# Surrogate-model predictions for known or invented materials (not simulated directly)

[ML-r²SCAN] tetragonal Pd₉Fe₃Zn₉TiMg₂ (P4/mmm, no. 123): minimum unscreened plasma frequency = 2.7 eV